Estimates, from a fitted model

For each compound: ML-estimated average volume per atom [Å³]; ML-estimated energy of formation [eV/atom]
CdInSbO: 22.2 -0.73
Ba3LiBi2O9: 15.00 -2.08
YP2Ru3: 14.98 -0.90
Yb2H6Se3O12 (R3c): 11.76 -1.67
Na3Dy2Ta3B2O15: 12.04 -3.06
Cs2LiLaC2O6: 16.70 -2.30
K2In2TeS3: 29.5 -1.04
Bi17V5Pb5O43: 15.77 -1.56
O5P4: 15.41 -1.92
HfBi: 24.6 -0.44
CsAlP3HO10: 13.81 -2.57
GaB6H6Cl6O2: 16.58 -0.85
Cs3Yb6ICl22: 29.9 -2.36
MnCu3Ge2HO9: 11.55 -1.46
FeBi2O4: 15.49 -1.35
TbGa2C2: 13.77 -0.35